Estimated by a model fitted to DFT

Formula	Symmetry	System	Functional	Energy gain upon Ta_Hf(+1) + Co_i(+1) → Ta_Hf–Co_i(+2) [eV]
monoclinic HfO2	P21/c	Ta_Hf-Co_i pair	estimated HSE06	-0.13